Estimated by a model fitted to DFT

compound	functional	remark	work of interfacial separation [J/m²]
LaRh(001) (Cmcm)/FeP<sub>2</sub>(101) (Pnnm) stack	estimated r2SCAN+rVV10	this method failed a lab check: work of separation	2.77